Machine-learning estimates, not calculations

monoclinic HfO2, Te occupying one O site and Lu occupying one Hf site side by side
functional: ML-HSE06
remark: shallow levels aren't counted
ε(+3/+1) above the valence band maximum: 1.56 eV

monoclinic ZrO2, complex of substitutional oxygen on the zirconium sublattice and substitutional tellurium on the oxygen sublattice
functional: ML-estimated HSE06
binding energy of the complex formed via O_Zr(+2) + Te_O(+4) → O_Zr–Te_O(+6): 2.53 eV

α-quartz SiO2 in P3221, complex of interstitial Fe and interstitial O
functional: ML-estimated HSE06
complex binding energy with E_F at the conduction band's bottom: 0.57 eV

Hf0.5Zr0.5O2 in hafnia's polar orthorhombic form, with Hf and Zr in alternate (001) planes, Si at a Zr site beside an Ag_Hf substitution
functional: ML-estimated HSE06
binding energy (positive if they attract) (Ag_Hf(-3) + Si_Zr(-2) → Ag_Hf–Si_Zr(-5)): -0.33 eV

α-Al2O3, one Fe atom in an interstitial position next to the Fe_Al substitutional defect
functional: estimated HSE06
complex binding energy, Fe_Al(-2) + Fe_i(0) → Fe_Al–Fe_i(-2): 0.93 eV

hexagonal GaN, interstitial F beside interstitial Cr
functional: ML-estimated HSE06
reaction energy gain for Cr_i(+1) + F_i(-1) → Cr_i–F_i(0): 0.98 eV

4H-SiC in P63mc, O substituting for C paired with interstitial Cl
functional: ML-predicted HSE06
energy released by the reaction O_C(0) + Cl_i(-1) → O_C–Cl_i(-1): 1.92 eV

diamond, Sb_i in charge state -1
functional: ML-estimated r2SCAN
migration barrier: 5.8 eV

diamond cubic Si, As on Si's site next to Ge on Si's site
functional: ML-HSE06
binding energy (attraction positive) for As_Si(+1) + Ge_Si(0) → As_Si–Ge_Si(+1): -0.01 eV

2H-AlN, manganese atom at an interstitial site beside a Zr_Al substitution
functional: ML-HSE06
binding energy (positive if they attract) (Zr_Al(-1) + Mn_i(0) → Zr_Al–Mn_i(-1)): 1.22 eV

rhombohedral LaAlO3, interstitial Cu next to the Mg-on-Al substitution
functional: ML-predicted HSE06
binding energy associated with Mg_Al(-1) + Cu_i(+3) → Mg_Al–Cu_i(+2): 0.77 eV

monoclinic Ga2O3, Lu-on-Ga substitution paired with the S-on-O substitution at nearest-neighbour distance
functional: surrogate HSE06
binding energy (positive if they attract) (Fermi level at the conduction band's bottom): -0.38 eV

zinc-blende GaAs, Al_Ga-Ga_As pair
functional: ML-estimated HSE06
fixed-charge binding energy for Al_Ga(0) + Ga_As(-1) → Al_Ga–Ga_As(-1): 0.1 eV

anatase TiO2, nearest-neighbor pair of La substituting for Ti and Cl in place of one O atom
functional: surrogate HSE06
binding energy (positive if they attract) (Cl_O(+1) + La_Ti(-1) → Cl_O–La_Ti(0)): 0.16 eV